Approximate values from a learned model for materials that may not exist (not calculations)

Na3ReO2(CI)4 (space group P-3m1, No. 164)
functional: ML-r²SCAN shifted to the HSE06 gap
onset of direct absorption at 1 per μm: 2.53 eV

Na3HgF7 (space group Cm, No. 8)
functional: ML-r²SCAN shifted to the HSE06 gap
onset of direct absorption at 1 per μm: 1.64 eV

Rb4Mg4CdGe3Te10 (space group Cc, No. 9)
functional: ML-r²SCAN+rVV10 shifted to the HSE06 gap
onset of direct absorption at 1 per μm: 2.25 eV

LaAt3 (space group Cmcm, No. 63)
functional: ML-r²SCAN+rVV10 shifted to the HSE06 gap
onset of direct absorption at 1 per μm: 2.75 eV

NaBaAs3O9 (space group P2_12_12_1, No. 19)
functional: ML-r²SCAN shifted to the HSE06 gap
onset of direct absorption at 1 per μm: 5.64 eV

Nd2Mn3TeS11O12 (space group Pbcm, No. 57)
functional: ML-r²SCAN shifted to the HSE06 gap
onset of direct absorption at 1 per μm: 3.07 eV

LaZr2BrO6 (space group P21/m)
functional: ML-r²SCAN shifted to the HSE06 gap
onset of direct absorption at 1 per μm: 4.10 eV

Cs2RbGeOF5 (space group I4mm, No. 107)
functional: ML-r²SCAN+U shifted to the HSE06 gap
onset of direct absorption at 1 per μm: 6.27 eV

Nd3BO6 (space group Pnma, No. 62)
functional: ML-r²SCAN shifted to the HSE06 gap with spin–orbit coupling
onset of direct absorption at 1 per μm: 5.65 eV

Ba3MgB2MoO10 (space group C2/m, No. 12)
functional: ML-r²SCAN shifted to the HSE06 gap
onset of direct absorption at 1 per μm: 3.77 eV

P5H16RhCl6O3 (space group R-3m, No. 166)
functional: ML-r²SCAN+rVV10 shifted to the HSE06 gap
onset of direct absorption at 1 per μm: 4.31 eV

K2TlBiCl6 (space group R3, No. 146)
functional: ML-r²SCAN+rVV10 shifted to the HSE06 gap
onset of direct absorption at 1 per μm: 3.89 eV